These calculated values have been blurred a little, so none is exact

Within approximate HSE06, S on O's site next to interstitial Li in monoclinic HfO2 (remark: some electrons of S_O–Li_i(0) may be the host's own; a level of S_O–Li_i may be missing) is found to have a complex binding energy for total charge 0 of -0.12 eV.
A complex of O substituting for C and O at a site normally held by C at nearest-neighbour separation in β-SiC was studied in approximate HSE06, where its binding energy (positive if they attract) (Fermi level at the valence band's top) equals -1.36 eV.
Within approximate HSE06, the Fe interstitial immediately neighbouring Ga on the Si sublattice in diamond cubic Si (space group Fd-3m) is found to have a binding energy with the Fermi level at mid-gap of 0.65 eV.
Ca on Ga's site next to Ca on Ga's site in wurtzite GaN was studied in approximate HSE06, where its neutral binding energy equals -0.36 eV.